formula & space group & method & bulk resistivity at room temperature [μΩ·cm] \\
\hline
HoNiSb2 & P4/nmm & ML-r2SCAN meta-GGA & 41.2 \\